crystal & space group & system & method & ionization potential [eV] \\
\hline
Sr8Zn2GaRh3O16 & P21 & (210) surface, from the bulk band edges & ML-r²SCAN+rVV10 & 3.81 \\